crystal, symmetry, method, r2SCAN band gap before spin-orbit correction [eV]
TlY(VO4)2, "I-4m2, No. 119", ML-r2SCAN, 2.5